Rough figures, taken from calculations and perturbed at random

[approximate HSE06] monoclinic HfO2, F_O-La_Hf pair: energy lowering upon pairing, F_O(+1) + La_Hf(0) → F_O–La_Hf(+1) = 0.27 eV